{"compound": "Ca3Po2O7", "space_group": "#139", "system": "(100)-oriented surface, from the bulk band edges", "method": "ML-r2SCAN", "IP [eV]": 3.94}
{"compound": "SrIn2P2 (strontium indium phosphide)", "space_group": "#166", "system": "(0001)-oriented surface, from the bulk band edges", "method": "ML-r2SCAN", "IP [eV]": 4.45}
{"compound": "BGO (Bi4Ge3O12)", "system": "(211)-oriented surface, from the bulk band edges", "method": "ML-r²SCAN+rVV10", "IP [eV]": 6.80}
{"compound": "CaGeF6", "space_group": "#166", "system": "(0001)-oriented surface, from the bulk band edges", "method": "ML-r2SCAN", "IP [eV]": 9.90}
{"compound": "Ca2InSbO6", "space_group": "P21/c", "system": "(010) surface, from the bulk band edges", "method": "ML-HSE06", "IP [eV]": 7.81}
{"compound": "Ag2MgGeSe4", "space_group": "#121", "system": "(102)-oriented surface, from the bulk band edges", "method": "ML-r²SCAN+rVV10", "IP [eV]": 5.76}
{"compound": "In6TeS12", "space_group": "#148", "system": "(10-14)-oriented surface, from the bulk band edges", "method": "ML-HSE06", "IP [eV]": 6.49}
{"compound": "C8H5NO", "space_group": "#14", "system": "(001)-oriented surface, from the bulk band edges", "method": "ML-r²SCAN+U", "IP [eV]": 5.62}
{"compound": "Zn2Cd4InAsSe6", "space_group": "#160", "system": "(11-20)-oriented surface, from the bulk band edges", "method": "ML-r2SCAN", "IP [eV]": 5.48}
{"compound": "Ba2MgV2Si4O14", "space_group": "#1", "system": "(1-34)-oriented surface, from the bulk band edges", "method": "ML-HSE06", "IP [eV]": 5.87}
{"compound": "FrSmMoWO8", "space_group": "#15", "system": "(111)-oriented surface, from the bulk band edges", "method": "ML-r2SCAN", "remark": "4f levels left out", "IP [eV]": 6.99}
{"compound": "BaRaSrCaSe2S2", "space_group": "#15", "system": "(20-1)-oriented surface, from the bulk band edges", "method": "ML-HSE06", "IP [eV]": 4.82}
{"compound": "LiLuP2S6", "space_group": "#15", "system": "(110)-oriented surface, from the bulk band edges", "method": "ML-HSE06", "IP [eV]": 7.14}
{"compound": "La2O2S", "space_group": "#164", "system": "(0001)-oriented surface, from the bulk band edges", "method": "ML-HSE06", "IP [eV]": 5.68}
{"compound": "Sc2GeS5", "space_group": "Imm2", "system": "(310) surface, from the bulk band edges", "method": "ML-HSE06", "IP [eV]": 6.81}
{"compound": "Ga2SbAsSe2", "space_group": "#2", "system": "(010)-oriented surface, from the bulk band edges", "method": "ML-r2SCAN", "IP [eV]": 5.10}
{"compound": "CaAg2GeS4", "space_group": "I222", "system": "(101) surface, from the bulk band edges", "method": "ML-r²SCAN+rVV10", "IP [eV]": 4.12}
{"compound": "Sr2SiB2O7", "space_group": "C2", "system": "(110) surface, from the bulk band edges", "method": "ML-r2SCAN", "IP [eV]": 6.35}
{"compound": "Rb2Cu(CO3)2", "space_group": "Fdd2", "system": "(100) surface, from the bulk band edges", "method": "ML-HSE06", "IP [eV]": 6.52}
{"compound": "Zn3(SbO3)2", "space_group": "Pnnm", "system": "(011) surface, from the bulk band edges", "method": "ML-r2SCAN", "IP [eV]": 6.08}
{"compound": "C3H5BrN2O", "space_group": "P21/c", "system": "(10-1) surface, from the bulk band edges", "method": "ML-r2SCAN", "IP [eV]": 6.30}
{"compound": "Er3Sb5O12", "space_group": "#217", "system": "(110)-oriented surface, from the bulk band edges", "method": "ML-HSE06", "remark": "4f levels left out", "IP [eV]": 6.22}
{"compound": "ordered Hg0.25Zn0.75Te", "space_group": "#115", "system": "(114)-oriented surface, from the bulk band edges", "method": "ML-r²SCAN+rVV10", "IP [eV]": 5.21}
{"compound": "CsRbSb2S4", "space_group": "C2/c", "system": "(001) surface, from the bulk band edges", "method": "ML-r²SCAN+rVV10", "IP [eV]": 4.58}